{"compound": "amorphous Ge70Mo30 oxide", "method": "ML-r²SCAN", "remark": "a learned potential made the glass", "ε(0)": 6.89}
{"compound": "non-crystalline Sn-Zn-O (cation ratio Sn:Zn = 52:48)", "method": "ML-r²SCAN", "remark": "a learned potential made the glass", "ε(0)": 14.6}
{"compound": "non-crystalline In–As–Te–Se (6 at.% In, 16 at.% As, 22 at.% Te and 56 at.% Se)", "method": "ML-r²SCAN", "remark": "a learned potential made the glass", "ε(0)": 18.4}
{"compound": "non-crystalline W–As–Te (37 at.% W, 13 at.% As and 50 at.% Te)", "method": "ML-r²SCAN", "remark": "a learned potential made the glass", "ε(0)": 19.1}